Estimates for ideal, clean interfaces

ML-r²SCAN+rVV10 gives the Pm-3m Cu3Au(100)/P63/mmc Mo2GaC(0001) interface a work of separation of 4.59 J/m².
ML-r²SCAN+rVV10 predicts that the Fm-3m PtIn2(110)/Fm-3m TaN(100) interface has a work of separation of 1.66 J/m².
ML-r²SCAN+rVV10 predicts that the Fm-3m TiN(100)/Pm-3m ScAl3(111) interface has a work of separation of 1.59 J/m².
ML-r²SCAN+rVV10 gives the Pnma NiSi(111)/Cmmm Nb5B6(010) interface a work of separation of 4.76 J/m².
ML-r²SCAN+rVV10 gives the P63/mmc Zr3Al3C5(0001)/Pm-3m YB6(111) interface a work of separation of 2.15 J/m².
ML-r²SCAN+rVV10 predicts that the Im-3m Mo(100)/F-43m NdPdBi(110) interface (remark: this method failed a lab check: work of separation) has a work of separation of 2.85 J/m².
ML-r²SCAN+rVV10 predicts that the Pm-3m YbIn(111)/P-3m1 Ni2In3(10-10) interface has a work of separation of 2.46 J/m².
ML-r²SCAN+rVV10 gives the Pnma SrH2(100)/F-43m ZnSe(110) interface a work of separation of 1.02 J/m².
ML-r²SCAN+rVV10 gives the Pm-3m HoHg(110)/Fd-3m YRh2(100) interface a work of separation of 3.05 J/m².
ML-r²SCAN+rVV10 gives P4/nmm TaMoN(001) on Fd-3m C(111) (remark: this method failed a lab check: work of separation) a work of separation of 3.68 J/m².
ML-r²SCAN+rVV10 predicts that the Pnna BiTaO4(010)/Cmce BaSiN2(010) interface has a work of separation of 0.58 J/m².
ML-r²SCAN+rVV10 gives the Fm-3m ScS(100)/Fm-3m LiH(100) interface (remark: this method failed a lab check: work of separation) a work of separation of 0.28 J/m².
ML-r²SCAN+rVV10 predicts that the F-43m BP(110)/P-4m2 AlInP2(100) [zincblende (110)] interface has a work of separation of 1.64 J/m².
ML-r²SCAN+rVV10 predicts that I4/m Nb5Se4(110) on Ibam Ba2ZnBi2(010) (remark: this method failed a lab check: work of separation) has a work of separation of 0.63 J/m².
ML-r²SCAN+rVV10 gives the Cc Cu2GeS3(010)/I-42m Cu2WS4(001) interface a work of separation of 0.24 J/m².
ML-r²SCAN+rVV10 predicts that C2/c Cu6Sn5(001) on P4/ncc Sr3SiO5(100) (remark: this method failed a lab check: work of separation) has a work of separation of 1.19 J/m².
ML-r²SCAN+rVV10 predicts that Li3PO4(010) with a Co(0001) overlayer (remark: this method failed a lab check: a work of adhesion's change between two substrates) has a work of separation of 0.69 J/m².
ML-r²SCAN+rVV10 gives Pm-3m LaZn(110) on Pm-3m HoTl(110) a work of separation of 2.07 J/m².
ML-r²SCAN+rVV10 gives Fm-3m Li2Te(111) on P-3m1 Pd3P2S8(0001) a work of separation of 0.16 J/m².
ML-r²SCAN+rVV10 predicts that P63mc MoN(10-10) on Pm-3m ScAl3(100) has a work of separation of 3.37 J/m².
ML-r²SCAN+rVV10 gives Fe(110) on Y2Si2O7(110) (thortveitite structure) (remark: this method failed a lab check: a work of adhesion's change between two substrates) a work of separation of 1.29 J/m².
ML-r²SCAN+rVV10 gives the P63/mmc NiSb(10-10)/I4/mcm Nb5Si3(100) interface a work of separation of 2.65 J/m².
ML-r²SCAN+rVV10 predicts that the R-3m Bi4Se3(0001)/Pnma TiB(001) interface has a work of separation of 2.39 J/m².
ML-r²SCAN+rVV10 gives Zr-terminated Zr2SnC(0001) with a Ca(111) overlayer (remark: this method has passed no lab check, and failed one on pairs that react) a work of separation of 2.02 J/m².
ML-r²SCAN+rVV10 gives PdSi(111) with a Co(0001) overlayer (remark: this method has passed no lab check, and failed one on pairs that react) a work of separation of 3.41 J/m².
ML-r²SCAN+rVV10 predicts that P-3m1 NiTe2(0001) on F-43m ZnS(110) (remark: this method failed a lab check: work of separation) has a work of separation of 0.27 J/m².
ML-r²SCAN+rVV10 predicts that the Pm-3m ThTe(110)/P21/c Ca3WO6(001) interface (remark: this method failed a lab check: work of separation) has a work of separation of 1.8 J/m².
ML-r²SCAN+rVV10 gives the F-43m CuI(110)/Fm-3m Rb2Te(110) interface a work of separation of 0.46 J/m².
ML-r²SCAN+rVV10 predicts that the Fd-3m Si(111)/P3m1 CuScS2(11-20) interface has a work of separation of 1.51 J/m².
ML-r²SCAN+rVV10 predicts that Pm-3m AuZn(100) on R-3m CaGa2As2(11-20) (remark: this method failed a lab check: work of separation) has a work of separation of 1.63 J/m².
ML-r²SCAN+rVV10 predicts that R-3m Bi4Se3(0001) on Fm-3m Al(100) has a work of separation of 0.64 J/m².
ML-r²SCAN+rVV10 gives Fm-3m ZrB12(100) on P63/mmc Ho(10-10) a work of separation of 3.99 J/m².